Values estimated by a neural network for possibly hypothetical materials (not first-principles results)

At the ML-r²SCAN+rVV10 level, NiRh2N3 (0 1 5) [Immm] shows a work function of 5.1 eV.

At the ML-r²SCAN+U level, InTiO3 [Pbca] (at 300 K) shows an isotopically pure lattice thermal conductivity of 4 W/(m K).

At the ML-HSE06 level, F on O's site in RbDyO2 [R-3m] (remark: further charges may be stable; 4f levels left out) shows a transition level above valence band (+1/0) of 5.1 eV.

At the ML-r²SCAN level, InNb6Au2 [C2/m] shows a predicted band gap of 0.0 eV.

At the ML-r²SCAN level, Ba3Bi2(NbO4)4 [C2/c] shows an energy of formation of -2.8 eV/atom.

According to ML-RPBE, TiB2O5 (1 1 -2) [P1] has an adsorption energy of N by RPBE of 2.5 eV.

According to ML-r²SCAN+rVV10, CsDyO2 [P1] (remark: without LO-TO splitting) has a top optical phonon of 583 cm-1.

At the ML-r²SCAN+D4 level, ThSe3 (0 0 1) [P2_1/m] shows an ionization energy of 6.3 eV.

At the ML-DD-RSH-CAM level, a vacancy on the oxygen sublattice (V_O) in AlGeO3 [P-31m] (remark: further charges may be stable) shows a transition level above valence band (0/-1) of 6.1 eV.

At the ML-r²SCAN level, the ZrZn2–4H-SiC(0001) interface shows an interface energy of 1.0 J/m².

At the ML-r²SCAN, quasi-harmonic to first order level, NdNi4B [Imma] shows a mean linear thermal expansion at 300 K by r2SCAN of 11 10⁻⁶/K.

At the ML-r²SCAN with HSE06's shift level, melt-quenched amorphous Ge-Ga-In (45 at.% Ga and 9 at.% In, balance Ge) (remark: a learned potential made the glass; this method failed a lab check) shows a predicted Tauc gap of 0.5 eV.

At the ML-r²SCAN level, melt-quenched amorphous Se-Te-Ge (6 at.% Te and 3 at.% Ge, balance Se) (remark: a learned potential made the glass) shows a static dielectric constant of 9.

According to ML-r²SCAN+rVV10, C4H7BrINS2 [Cc] has a mean electron mass of 6 m_e.

At the ML-r²SCAN+rVV10 level, ScZn10In5Ag12 [R-3m] shows an energy of formation of 0.0 eV/atom.

According to ML-r²SCAN, CuAg2BiAu3 [P-1] has a plasma frequency of 5.4 eV.

At the ML-HSE06 level, YSeCl (0 0 1) [P4/nmm] (from the bulk band edges) shows an ionization energy of 6.7 eV.

According to ML-r²SCAN, Sr3Cu4Hf4 (1 1 0) [I-43m] has a surface energy of 1.0 J/m2.

At the ML-DD-RSH-CAM level, Nb on Ti's site in La2TiO5 [Pnma] (remark: further charges may be stable) shows a transition level above valence band (0/-1) of 5.7 eV.

At the ML-RPBE level, BaPdPtNaIn (1 1 2) [P4/nmm] shows an adsorption energy of OH by RPBE of -0.7 eV.

At the ML-r²SCAN level, Sr2Zn3Ge2O9 [Amm2] shows a mean electron mass of 0.4 m_e.

According to ML-r²SCAN, WPd8 (1 0 0) [I4/mmm] has a work function of 4.6 eV.

At the ML-r²SCAN+rVV10 level, the CoAl(110)/zircon-structured HfSiO4(101) interface (remark: this method failed a lab check) shows a work of separation of 1.4 J/m².

At the ML-r²SCAN+rVV10 level, Hg3Ni4 [R-3] shows a predicted band gap of 0.0 eV.

According to ML-r²SCAN, CaY2Be2P4ON10 [Pc] (temperature: 300) has a mean lattice thermal conductivity with one isotope of each element at 300 K by the Boltzmann equation in r2SCAN of 5 W/(m K).

According to an ML model of a learned potential, melt-quenched amorphous Te-Sb-Si-As (15 at.% Sb, 10 at.% Si and 10 at.% As, balance Te) has a density of 5.4 g/cm³.

At the ML-HSE06 level, GdYIn4Rh2O12 [P2/c] shows an electronic permittivity of 4.8.

According to ML-r²SCAN, a neutral vacancy on the nitrogen sublattice (V_N) in Mo2AuN [P-3m1] (N-rich) has a defect formation energy of 1.8 eV.

According to ML-r²SCAN+rVV10, K2CaCdP2 [Ibam] has a mean electron mass of 0.25 m_e.

At the ML-r²SCAN+rVV10 level, C28F40O2 [P-1] shows a mean electron mass of 5 m_e.

At the ML-HSE06+SOC level, the interface of In0.6875Al0.3125As with CdS0.1875Se0.0625Te0.75, pseudomorphic on GaSb(001) (remark: this method failed a lab check) shows a hole barrier from the first layer into the second of 0.0 eV.

According to ML-r²SCAN, ScRh4ZnMg2 [P4/mmm] has a plasma frequency of 5.6 eV.